Within ML-HSE06 with spin-orbit coupling where it matters, over all directions, ReB₂₆N₂₇ in Cm is found to have a CBM effective mass of 2.22 m0.
Within ML-r2SCAN+rVV10, CaAuScTe₃ in Cmcm is found to have a CBM effective mass of 0.78 m0.
Within ML-r2SCAN, without spin-orbit coupling, over all directions, Y₂(SiN₂)₃ in Cmc2₁ is found to have a CBM effective mass of 1.32 m0.
La₂In₂AsPH₄Cl₂ in P4/mmm was studied in ML-r²SCAN, where its CBM effective mass equals 0.31 m0.
Within ML-r2SCAN+rVV10, Ba₃Se₂O in Immm is found to have a CBM effective mass of 0.46 m0.
Ge₁₆H₃₈N₄O₄ in P1̄ was studied in ML-r2SCAN+rVV10, where its CBM effective mass equals 1.21 m0.
Mg₈TaFe₂P₃O₂₁ in C2/c was studied in ML-r2SCAN+U, where its CBM effective mass equals 40 m0.
Within ML-r2SCAN+U, Mn₂TiSnO₆ in R3 is found to have a CBM effective mass of 1.64 m0.
KLiPuSe₃ in Cmcm was studied in ML-r2SCAN+rVV10, where its CBM effective mass equals 7.4 m0.
GeSiHCl in C2/m was studied in ML-r²SCAN, where its CBM effective mass equals 0.34 m0.
TlAsCl6 in F-43m was studied in ML-r2SCAN+rVV10, where its CBM effective mass equals 0.67 m0.
Within ML-r2SCAN+U, LaMgAl₂O₆ in P1 is found to have a CBM effective mass of 6.4 m0.